Machine-learning estimates for known or invented materials (not first-principles results)

When the (100) surface of YMg3Rh4 in P4/mmm is calculated with ML-r²SCAN, the surface energy is 1.7 J/m².
When a dilute solid solution of gallium in Ir (iridium) in Fm-3m, no. 225 is calculated with ML-r²SCAN, the heat of solution from its element is -0.5 eV.
When Ta$_4$Hf$_2$Mo$_3$ in P-3m1, no. 164 is calculated with ML-r²SCAN, the bulk modulus is 190 GPa.
When TaRh$_3$Ge$_3$ in Pnma, no. 62 is calculated with ML-r²SCAN, the resistivity at 300 K is 78 μΩ cm.
We ran ML-r²SCAN on a dilute solid solution of copper in Cr (elemental chromium) in Pm-3n, no. 223 and found that its heat of solution from its element is 1.0 eV.
We ran ML-HSEsol on Ga2InP3 in C2 (remark: without LO-TO splitting) and found that its highest zone-center phonon frequency is 383 cm⁻¹.
We ran ML-r2SCAN+rVV10 on monolayer PtS2 on Ag(111) and found that its unrelaxed work of separation is 0.9 J/m².
We ran ML-r2SCAN+U on GeNb$_3$(PO$_4$)$_6$ in P1, no. 1 and found that its formation energy is -2.6 eV per atom.
When the interface of Ga$_{0.875}$In$_{0.125}$P with Ga$_{0.3125}$Al$_{0.6875}$P, pseudomorphic on GaAs(001) is calculated with ML-HSE06 + spin-orbit coupling (remark: this method failed a lab check), the hole barrier from the first layer into the second is 0.4 eV.
When SnNiSO$_6$ in P312, no. 149 is calculated with ML-HSE, the electronic permittivity is 3.9.
We ran ML-HSE on K$_2$Fe$_3$Cl$_2$F$_6$ in P2$_1$/c, no. 14 and found that its electronic permittivity is 2.4.
We ran ML-r²SCAN on a CoPt$_3$ contact to CdS(000-1) and found that its interface energy is 1.0 J/m².
We ran ML-r2SCAN+rVV10 on Ba$_2$SiSe$_4$ in Cmmm, no. 65 and found that its bulk modulus is 32 GPa.
We ran ML-HSE06 + spin-orbit coupling on the interface of AlAs with Al$_{0.8125}$In$_{0.1875}$As, pseudomorphic on GaAs$_{0.6875}$Sb$_{0.3125}$(001) (remark: this method failed a lab check) and found that its electron barrier from the first layer into the second is 0.2 eV.
We ran ML-r2SCAN+rVV10 on the (110) surface plane of GeTe (germanium(II) telluride) in Pm-3m, no. 221 and found that its surface energy is 0.2 J/m².
We ran ML-r2SCAN+rVV10 on K$_2$Mg$_3$Ag$_6$Br$_{14}$ in Pnma, no. 62 and found that its static dielectric constant is 9.
We ran ML-r²SCAN on a dilute solid solution of strontium in Pd (palladium) and found that its heat of solution from its element is -0.6 eV.
We ran ML-HSE on SrSnN$_2$ in I-42d, no. 122 and found that its electronic permittivity is 5.7.
When a-SiO$_2$/(U,Lu)O$_x$/a-HfO$_2$ (U:Lu = 75:25 in the interlayer) is calculated with ML-r²SCAN (remark: a learned potential made the glass; this method failed a lab check; the HfO2 is largely crystalline), the threshold shift is -0.14 V.
When Al$_2$FeAg$_2$AsS$_5$ in Cm, no. 8 is calculated with ML-r2SCAN+rVV10, the mean electron effective mass is 4 electron masses.
We ran ML-HSE06 + spin-orbit coupling on the interface of Hg$_{0.125}$Zn$_{0.875}$Se$_{0.9375}$Te$_{0.0625}$ with Ge$_{0.90625}$Si$_{0.09375}$, pseudomorphic on GaAs(001) (remark: this method failed a lab check) and found that its electron barrier from the first layer into the second is 0.1 eV.
When Ba$_2$ScWO$_5$N in I4mm, no. 107 is calculated with ML-r²SCAN, the mean electron effective mass is 0.8 electron masses.
We ran ML-r2SCAN with hybrid band edges on GaN covered by Nb$_{0.6}$Hf$_{0.4}$O$_{2.3}$ (remark: a learned potential made the glass; this method failed a lab check) and found that its electron barrier is 1.0 eV.
We ran an ML model of a learned potential on amorphous Si80S20 oxynitride with 23% N and found that its density is 2.6 g/cm³.